Surrogate-model predictions

[estimated hybrid DFT (HSE06)] β-gallium oxide in #12, defect pair of a Br substitutional on O and a Li substitutional on Ga (remark: shallow levels aren't counted): (+2/+1) CTL above the VBM = 0.74 eV
[ML-predicted hybrid DFT (HSE06)] sapphire (alumina), defect pair of a Ca substitutional on Al and a W substitutional on Al (remark: shallow levels aren't counted): (+1/0) CTL above the VBM = 3.88 eV
[estimated hybrid DFT (HSE06)] monoclinic ZrO2 in P21/c, Mn on Zr's site next to a vacancy of Zr (remark: shallow levels aren't counted): (+1/0) CTL above the VBM = 1 eV
[estimated hybrid DFT (HSE06)] monoclinic hafnium oxide, defect pair of a N substitutional on O and a P substitutional on O (remark: shallow levels aren't counted): (+8/+6) CTL above the VBM = 0.44 eV